Machine-learning estimates, not calculations

formula & method & remark & ideal work of separation [J/m2] \\
\hline
P63/mmc MnSb(10-10) on I41/a BaMoO4(001) & estimated r²SCAN+rVV10 & this method failed a lab check: work of separation & 0.4 \\
PbClF(001) covered by tetragonal YSi2(001) & estimated r²SCAN+rVV10 & this method failed a lab check: work of separation & 0.6 \\
Bi2GeO5(100) covered by LaZn5(10-10) & estimated r²SCAN+rVV10 & this method failed a lab check: work of separation & 2.3 \\
NaYS2(10-11) covered by Bi2O2Se(101) & estimated r²SCAN+rVV10 & - & 0.6 \\
rhombohedral Ga2O3(10-11) covered by MgTa2O6(101) & estimated r²SCAN+rVV10 & - & 1.2 \\
Ga(001) covered by Cu(100) & estimated r²SCAN+rVV10 & - & 2.3 \\
R-3m Bi2Te3(0001) on Fm-3m HgF2(111) & estimated r²SCAN+rVV10 & - & 0.4 \\
Fe2B(101) covered by NiSi2(111) & estimated r²SCAN+rVV10 & - & 3.7 \\
CuAu3(111) covered by YPt3(100) & estimated r²SCAN+rVV10 & - & 3 \\
SrTiO3(100) covered by V(100) & estimated r²SCAN+rVV10 & this method failed a lab check: work of separation & 2.8 \\
RbN3(100) covered by SnS2(0001) & estimated r²SCAN+rVV10 & - & 0.3 \\
AgInSe2(110) covered by Ni3Si(110) & estimated r²SCAN+rVV10 & this method failed a lab check: work of separation & 2.2 \\
ThRh3(111) covered by PtSe2(0001) & estimated r²SCAN+rVV10 & - & 1.9 \\
PtSn(10-10) covered by Ru(0001) & estimated r²SCAN+rVV10 & - & 2.6 \\
HoTl(111) covered by Mo2C(010) & estimated r²SCAN+rVV10 & - & 3.4 \\
AlP(111)A covered by LaSn3(111) & estimated r²SCAN+rVV10 & this method failed a lab check: work of separation & 1.4 \\
Sr2NI(11-20) covered by SrMg2As2(0001) & estimated r²SCAN+rVV10 & - & 0.9 \\
P-3m1 Ti2O(0001) on Pnna GeAsSe(001) & estimated r²SCAN+rVV10 & this method failed a lab check: work of separation & 2.5 \\
YOF(01-12) covered by K2PtCl6(111) & estimated r²SCAN+rVV10 & - & 0.5 \\
Cu3NbSe4(110) covered by ferroelectric orthorhombic HfO2(110) & estimated r²SCAN+rVV10 & - & 0.9 \\
Pt(100) covered by VRh3(111) & estimated r²SCAN+rVV10 & - & 4.8 \\
Lu(0001) covered by TiRe(100) & estimated r²SCAN+rVV10 & - & 4.7 \\
Fd-3m LuRh2(110) on Fm-3m Ir(111) & estimated r²SCAN+rVV10 & - & 4.5 \\
Cu2GeSe3(010) covered by Ru5Si3(110) & estimated r²SCAN+rVV10 & this method failed a lab check: work of separation & 2.5 \\
Cu(001) on top of SrHfO3(001) (orthorhombic perovskite structure) & estimated r²SCAN+rVV10 & this method failed a lab check: a work of adhesion's change between two substrates & 1.2 \\
Bi3Se4(0001) covered by Bi2Ir2O7(111) & estimated r²SCAN+rVV10 & - & 1.3 \\
OsAl2(001) covered by monoclinic HfZrO4(001) [ferroelectric hafnia (100)] & estimated r²SCAN+rVV10 & - & 2.2 \\
ZrAl3(001) covered by Fe2B(101) & estimated r²SCAN+rVV10 & - & 3.4 \\
KCuO2(010) covered by YTaO4(001) & estimated r²SCAN+rVV10 & - & 0.2 \\
AlAs(110) covered by TaIr3(110) & estimated r²SCAN+rVV10 & this method failed a lab check: work of separation & 3.7 \\
MgB2(0001) covered by PtSe2(0001) & estimated r²SCAN+rVV10 & - & 1.2 \\
Rh(001) on Hf-ended SrHfO3(010) (orthorhombic perovskite structure) & estimated r²SCAN+rVV10 & this method failed a lab check: a work of adhesion's change between two substrates & 1.7 \\